Estimates for ideal, clean interfaces

Q: What does estimated r²SCAN+rVV10 give for the orthorhombic SrGd2O4(001)/trigonal CaZn2P2(0001) interface?
A: The work of separation per unit area is 0.7 J m-2.

Q: What does estimated r²SCAN+rVV10 give for the cubic FeCo(110)/tetragonal TaMoN(001) interface?
A: The work of separation per unit area is 2.4 J m-2.

Q: What does estimated r²SCAN+rVV10 give for Pm-3m ScRh3(111) on Fd-3m MgAl2O4(111) (remark: this method failed a lab check: work of separation)?
A: The work of separation per unit area is 3 J m-2.

Task: estimate the estimated r²SCAN+rVV10 result for the rhombohedral nickel(II) sulfide (10-11)/D022 NbGa3(112) interface.
Answer: work of separation per unit area 2 J m-2

Task: estimate the estimated r²SCAN+rVV10 result for the orthorhombic strontium hafnate (010)/tetragonal zinc gallium telluride (001) interface.
Answer: work of separation per unit area 1.2 J m-2

Q: What does estimated r²SCAN+rVV10 give for the α-SnWO4(010)/orthorhombic InGaN2(010) [wurtzite (10-10)] interface?
A: The work of separation per unit area is 1.1 J m-2.

Task: estimate the estimated r²SCAN+rVV10 result for Fd-3m NdPt2(110) on Ama2 Sr2GeSe4(100) (remark: this method failed a lab check: work of separation).
Answer: work of separation per unit area 1.4 J m-2

Q: What does estimated r²SCAN+rVV10 give for P3121 Te(10-10) on P63/mmc MoSe2(0001)?
A: The work of separation per unit area is 0.3 J m-2.

Q: What does estimated r²SCAN+rVV10 give for Pm-3m SrMg(110) on Imma Zn2SnO4(010) [spinel (110)] (remark: this method failed a lab check: work of separation)?
A: The work of separation per unit area is 3.7 J m-2.

Task: estimate the estimated r²SCAN+rVV10 result for the antifluorite dirhodium phosphide (100)/cubic cesium tellurium bromide (100) interface (remark: this method failed a lab check: work of separation).
Answer: work of separation per unit area 0.5 J m-2

Q: What does estimated r²SCAN+rVV10 give for the orthorhombic V2B3(010)/orthorhombic hafnium monosilicide (001) interface?
A: The work of separation per unit area is 3.7 J m-2.

Task: estimate the estimated r²SCAN+rVV10 result for the cubic HoTl(100)/fcc gold(100) interface.
Answer: work of separation per unit area 3.4 J m-2

Q: What does estimated r²SCAN+rVV10 give for the orthorhombic palladium monogermanide (011)/tetragonal palladium(II) selenide (100) interface (remark: this method failed a lab check: work of separation)?
A: The work of separation per unit area is 1.7 J m-2.

Q: What does estimated r²SCAN+rVV10 give for the tetragonal niobium phosphide (001)/tetragonal tristrontium silicate (101) interface (remark: this method failed a lab check: work of separation)?
A: The work of separation per unit area is 2 J m-2.

Task: estimate the estimated r²SCAN+rVV10 result for the aragonite-type lanthanum borate (100)/α-SeO2(100) interface.
Answer: work of separation per unit area 0.9 J m-2

Q: What does estimated r²SCAN+rVV10 give for Pnnm PtGe2(101) on I41/amd YSi2(001)?
A: The work of separation per unit area is 2 J m-2.

Task: estimate the estimated r²SCAN+rVV10 result for the cubic praseodymium hexaboride (111)/orthorhombic lanthanum indate (110) interface (remark: this method failed a lab check: work of separation).
Answer: work of separation per unit area 1.7 J m-2

Q: What does estimated r²SCAN+rVV10 give for the CsCl-type SmRh(100)/orthorhombic Sr2SnS4(100) interface (remark: this method failed a lab check: work of separation)?
A: The work of separation per unit area is 1.8 J m-2.

Q: What does estimated r²SCAN+rVV10 give for Fd-3m NdMg2(110) on F-43m NiMnSb(110)?
A: The work of separation per unit area is 2.3 J m-2.

Task: estimate the estimated r²SCAN+rVV10 result for the C49 zirconium disilicide (001)/orthorhombic copper antimony disulfide (001) interface (remark: this method failed a lab check: work of separation).
Answer: work of separation per unit area 1.4 J m-2

Q: What does estimated r²SCAN+rVV10 give for the CsCl-type NdZn(110)/orthorhombic AlGaN2(010) [wurtzite (10-10)] interface (remark: this method failed a lab check: work of separation)?
A: The work of separation per unit area is 2.3 J m-2.

Task: estimate the estimated r²SCAN+rVV10 result for the L21 Co2FeAl(100)/tetragonal CZTSe(100) interface (remark: this method failed a lab check: work of separation).
Answer: work of separation per unit area 2.5 J m-2

Q: What does estimated r²SCAN+rVV10 give for La(001) on ZrO2(100) (polar orthorhombic hafnia structure) (remark: this method failed a lab check: a work of adhesion's change between two substrates)?
A: The interface separation energy is 1.8 J m-2.

Q: What does estimated r²SCAN+rVV10 give for Fm-3m Ni(100) on C2/c Cu6Sn5(100)?
A: The work of separation per unit area is 3.2 J m-2.

Q: What does estimated r²SCAN+rVV10 give for Fd-3m LaRh2(111) on I4/mcm Hf2Ge(112)?
A: The work of separation per unit area is 3.9 J m-2.

Task: estimate the estimated r²SCAN+rVV10 result for the monoclinic scandium niobate (110)/silicon carbide (110) [F-43m] interface.
Answer: work of separation per unit area 2.2 J m-2

Q: What does estimated r²SCAN+rVV10 give for the tetragonal zirconia(001)/X1-La2SiO5(100) interface?
A: The work of separation per unit area is 1.7 J m-2.

Task: estimate the estimated r²SCAN+rVV10 result for the hexagonal ruthenium(10-10)/trigonal hafnium disulfide (0001) interface (remark: this method failed a lab check: work of separation).
Answer: work of separation per unit area 1.6 J m-2

Q: What does estimated r²SCAN+rVV10 give for the tetragonal Hf3Si2(100)/Cu3Au-type PaIr3(100) interface?
A: The work of separation per unit area is 5.6 J m-2.

Task: estimate the estimated r²SCAN+rVV10 result for Pnnm Zr2Se(110) on P42/nmc HfO2(100) (remark: this method failed a lab check: work of separation).
Answer: work of separation per unit area 2.4 J m-2

Q: What does estimated r²SCAN+rVV10 give for the tetragonal tin(110)/hexagonal molybdenum diselenide (0001) interface (remark: this method failed a lab check: work of separation)?
A: The work of separation per unit area is 0.4 J m-2.

Q: What does estimated r²SCAN+rVV10 give for the cubic Ni3Ge(111)/hexagonal LiPd(0001) interface?
A: The work of separation per unit area is 2.9 J m-2.